Machine-learning estimates, not calculations

With ML-estimated r2SCAN+rVV10, we obtain for the body-centered cubic Li(110)/orthorhombic YGe(001) interface a work per unit area to separate the interface into two free surfaces of 1.44 J/m^2.
With ML-estimated r2SCAN+rVV10, we obtain for P63/mmc Co(0001) on R-3 YI3(0001) (remark: this method failed a lab check: work of separation) a work per unit area to separate the interface into two free surfaces of 0.39 J/m^2.
With ML-estimated r2SCAN+rVV10, we obtain for the cubic LiZn(100)/tetragonal Co₂B(110) interface a work per unit area to separate the interface into two free surfaces of 3.19 J/m^2.
Calculations on the CrB-type TaB(010)/α-Al(100) interface with ML-estimated r2SCAN+rVV10 yield a work per unit area to separate the interface into two free surfaces of 4.39 J/m^2.
Calculations on Pm-3m ScPd3(111) on Pmmn Cu3Al(001) with ML-estimated r2SCAN+rVV10 yield a work per unit area to separate the interface into two free surfaces of 3.36 J/m^2.
Calculations on the orthorhombic NiGe(011)/hexagonal Cr₂AlC(0001) interface with ML-estimated r2SCAN+rVV10 yield a work per unit area to separate the interface into two free surfaces of 3.68 J/m^2.
Calculations on the cubic LuRh₂(110)/body-centered cubic Nb(110) interface with ML-estimated r2SCAN+rVV10 yield a work per unit area to separate the interface into two free surfaces of 4.58 J/m^2.
Calculations on Pd(111) on CaWO4(112) (scheelite structure) with ML-estimated r2SCAN+rVV10 (remark: this method failed a lab check: a work of adhesion's change between two substrates) yield a reversible work per unit area to separate the interface into two free surfaces of 0.8 J/m^2.
With ML-estimated r2SCAN+rVV10, we obtain for the rhombohedral Sr₂NI(0001)/hexagonal CdS(0001)A interface a work per unit area to separate the interface into two free surfaces of 1.05 J/m^2.
Calculations on the tetragonal Co₂B(211)/rhombohedral NaInSe₂(10-14) interface with ML-estimated r2SCAN+rVV10 (remark: this method failed a lab check: work of separation) yield a work per unit area to separate the interface into two free surfaces of 1.28 J/m^2.
With ML-estimated r2SCAN+rVV10, we obtain for the Ru(0001)/TaB(101) interface (remark: this method has passed no lab check, and failed one on pairs that react) a reversible work per unit area to separate the interface into two free surfaces of 4.63 J/m^2.
With ML-estimated r2SCAN+rVV10, we obtain for the hexagonal Ti(10-11)/orthorhombic Ag₃PSe₄(010) interface (remark: this method failed a lab check: work of separation) a work per unit area to separate the interface into two free surfaces of 3.2 J/m^2.